Within ML-HSE06, Lu$_3$AlVS$_7$ (lutetium aluminum vanadium sulfide) (P6$_3$) is found to have a predicted energy band gap of 2.42 eV.
Within ML-r²SCAN with HSE06 band edges, N on S's site in Zn8Se7S (F-43m) (in the growth that favours it most) (remark: further charges may be stable) is found to have a formation energy (E$_F$ = E$_g$/2) of 1.60 eV.
Ba$_2$MnO$_6$H$_6$ (P2$_1$/c) was studied in ML-r²SCAN+U, with HSE06's ε∞, where its total (electronic + ionic) dielectric constant equals 14.4.
Within ML-r²SCAN with HSE06 band edges, an O vacancy in Ca$_2$MgWO$_6$ (calcium magnesium tungsten oxide) (I4/m) (under the most favorable growth conditions for the defect) (remark: further charges may be stable) is found to have a formation energy (E$_F$ = E$_g$/2) of -0.56 eV.
AlBO3 (Pnma) was studied in ML-r²SCAN, where its K$_0$ equals 218 GPa.
Cu$_6$TaNbS$_8$ (copper tantalum niobium sulfide) (P$\bar{4}$m2) was studied in ML-r²SCAN (remark: without LO-TO splitting), where its top zone-centre optical mode equals 445 cm⁻¹.
BaZr$_4$S$_9$ (barium zirconium sulfide) (P321) was studied in ML-HSE06 with spin-orbit coupling where it matters, over all directions, where its electron effective mass equals 1.10 mₑ.
Within ML-r²SCAN, a (21$\bar{3}$0) slab of Y$_4$ZnN$_3$ (yttrium zinc nitride) (P6$_3$/mmc) is found to have an E$_{surf}$ of 1.24 J/m².